The following values are all machine-learning estimates of the named functional's results, rather than calculations or measurements. Some random noise has been added.

Estimated HSE puts the binding energy of the complex (neutral pair from neutral constituents, positive means attraction) for a defect pair of a Mn interstitial and As replacing Ti in anatase (titanium(IV) oxide) at 0.33 eV.
Here the segregation energy for the Hf₂Ni (relaxed from COD 1524523)/Si(001) heterointerface hosting an extra Cr atom between lattice sites (remark: an idealized interface) is given by estimated r²SCAN as about -2.86 eV.
Question: For a complex of one vacancy and one S on adjoining lattice sites in diamond cubic silicon after capturing the Ni interstitial, what is the interstitial trapping energy (energy before capture minus energy after, neutral charge states throughout) in estimated HSE? Answer: 3.82 eV.
Estimated r²SCAN interfacial segregation energy (energy at the preferred interface site, taking the semiconductor interior as zero) for a single Cl interstitial at the boundary between SiGe(001) and a film of Ti₃Sb (relaxed from COD 1531827) (remark: an idealized interface): -3.84 eV.
For a titanium dopant on a lanthanum site adjacent to a zirconium interstitial (Ti_La–Zr_i) in hexagonal La2O3 (P-3m1), the association energy (neutral pair from neutral constituents, > 0 is attractive) at the estimated HSE level of theory is 0.9 eV.
Property: binding energy (positive if they attract) (between neutral defects); system: a defect pair of an interstitial ruthenium atom and a native carbon interstitial in 4H-SiC; estimated HSE value: about 2.0 eV.
If estimated r²SCAN is used for the Cu(111)/molybdite-type MoO₃(100) stack with Cl at a coverage of 1/2 ML between the layers (remark: not checked against measurements), the resulting relaxed separation work (lower of the values for leaving the impurity on the film or on the substrate) is 0.1 J/m².
Estimated complex binding energy (positive means attraction) for neutral defects for the (Al<sub>Ge</sub>–Ca<sub>Ge</sub>) defect complex in diamond-cubic Ge (estimated HSE): 0.8 eV.
Density functional theory with estimated HSE puts the neutral complex binding energy for In substituting for Te and C at a site normally held by Mo on neighbouring sites in ML MoTe₂ at 2.3 eV.
Estimated HSE puts the binding energy (energy released on pairing) for neutral defects for the hydrogen-platinum pair (H_O–Pt_Al) in theta-Al₂O₃ at about 0.5 eV.
According to estimated HSE, the total cluster binding energy for the vacancy-dopant cluster SeInV in diamond-cubic Ge (Fd-3m) (remark: all defects neutral) equals 3.6 eV.
Estimated r²SCAN | an interface between Bi and Ge(001) containing Sn substituting for Ge (remark: an idealized interface) | interface segregation energy | about -0.39 eV
Estimated r²SCAN puts the segregation energy (dopant energy at the best interface site minus that inside the semiconductor) for N at an interstitial site at an interface site in the ScNi₂Ga/Si(110) stack (remark: an idealized interface) at about -2.3 eV.
Next is the Mg-Ta pair (Mg(Ge)–Ta(Ge)) in zinc-blende SiGe (an ordered alloy), where estimated HSE puts the binding energy (positive if they attract) (between neutral defects) at 1.8 eV.
Applied to a pair made of vanadium in an interstitial position and Zr in an interstitial position in ferroelectric orthorhombic hafnium(IV) oxide, estimated HSE gives the binding energy E_b (> 0 is attractive) for neutral pair from neutral constituents as 0.87 eV.
The estimated r²SCAN+rVV10 relaxed interfacial work of separation for the K(110)/Hf-terminated aluminium diboride-type HfB₂(0001) interface after the addition of 6.3e14 atoms/cm² of F (remark: this method has passed no lab check, and failed one on pairs that react) is 0.9 J/m².
